# Learned estimates of DFT results for materials that may not exist (not first-principles results)

hexagonal Au₄Hf₃Si₂ (space group P6̄2m, hexagonal)
functional: ML-r²SCAN
mean atomic volume: 17.6 Å3/atom

W2Rh3Ir3 (space group Amm2)
functional: ML-r²SCAN
mean atomic volume: 14.2 Å3/atom

tetragonal Pd₄Sr₃Ba (space group P4/mmm, tetragonal)
functional: ML-r²SCAN
mean atomic volume: 26.6 Å3/atom

Sr12AlZn2 (space group I4mm)
functional: ML-r²SCAN
mean atomic volume: 45.1 Å3/atom

Nb3Ru4Zn (space group P-1)
functional: ML-r²SCAN
mean atomic volume: 15.1 Å3/atom

monoclinic Ru₁₁RhO₄₈ (space group C2, monoclinic)
functional: ML-r²SCAN+rVV10
mean atomic volume: 14.6 Å3/atom

hexagonal AlInBSe₅ (space group P6₃mc, hexagonal)
functional: ML-r²SCAN+rVV10
mean atomic volume: 23.5 Å3/atom

tetragonal NiIr₃Mn₄ (space group I4/mmm, tetragonal)
functional: ML-r²SCAN
mean atomic volume: 13.4 Å3/atom

PbCr2O8 (space group I-4)
functional: ML-r²SCAN+U
mean atomic volume: 14.4 Å3/atom

trigonal Ti₄La₄BaO₁₅ (space group P3c1, trigonal)
functional: ML-r²SCAN
mean atomic volume: 12.7 Å3/atom

tetragonal Ba₄Si₃Sn₂Ge₃Rh₈ (space group P4̄m2, tetragonal)
functional: ML-r²SCAN
mean atomic volume: 21.1 Å3/atom

monoclinic CeBa₂Li₂S₅ (space group C2/m, monoclinic)
functional: ML-r²SCAN+rVV10
mean atomic volume: 24.6 Å3/atom